{"compound": "LiThZn₅Cu₅Ag₄", "space_group": "I4/mmm", "method": "ML-r2SCAN+rVV10", "shear modulus of elasticity [GPa]": 34.9}
{"compound": "Y₃Rh₂Ge (yttrium rhodium germanide)", "space_group": "C2/c", "method": "ML-r²SCAN", "shear modulus of elasticity [GPa]": 30.1}
{"compound": "Ti₃TaIn₂N₂ (titanium tantalum indium nitride)", "space_group": "P3m1", "method": "ML-r²SCAN", "shear modulus of elasticity [GPa]": 99}
{"compound": "Al₂Si₃Te", "space_group": "Fd3̄m", "method": "ML-r²SCAN", "shear modulus of elasticity [GPa]": 38.1}
{"compound": "Sr6Fe5", "space_group": "Immm", "method": "ML-r²SCAN", "shear modulus of elasticity [GPa]": 12.7}
{"compound": "RaZnGa₆O₁₁ (radium zinc gallium oxide)", "space_group": "I4/m", "method": "ML-r²SCAN", "shear modulus of elasticity [GPa]": 64}
{"compound": "Sc5Ge", "space_group": "Cmcm", "method": "ML-r²SCAN", "shear modulus of elasticity [GPa]": 38.7}
{"compound": "ZnBe₃Te₄ (zinc beryllium telluride)", "space_group": "I4̄2m", "method": "ML-r²SCAN", "shear modulus of elasticity [GPa]": 37.3}
{"compound": "NaSrPtH6", "space_group": "F-43m", "method": "ML-r²SCAN", "shear modulus of elasticity [GPa]": 18.8}
{"compound": "Ca₂Al₃Mn₄ intermetallic", "space_group": "P6₃/mmc", "method": "ML-r²SCAN", "shear modulus of elasticity [GPa]": 44.7}
{"compound": "Li₂PdO₂ (lithium palladium oxide)", "space_group": "C2/m", "method": "ML-r²SCAN", "shear modulus of elasticity [GPa]": 43.3}
{"compound": "BaCuP₃ (barium copper phosphide)", "space_group": "Cmcm", "method": "ML-r²SCAN", "shear modulus of elasticity [GPa]": 36.3}
{"compound": "Pd₄C (palladium carbide)", "space_group": "Pm3̄m", "method": "ML-r²SCAN", "shear modulus of elasticity [GPa]": 47.8}
{"compound": "ordered Ti₀.₂₅Zr₀.₇₅Pd", "space_group": "Pnna", "method": "ML-r²SCAN", "shear modulus of elasticity [GPa]": 33.3}
{"compound": "YbSi2", "space_group": "I41/amd", "method": "ML-r2SCAN+rVV10", "shear modulus of elasticity [GPa]": 45.8}
{"compound": "GdTaGa intermetallic", "space_group": "Cmcm", "method": "ML-r²SCAN", "shear modulus of elasticity [GPa]": 51}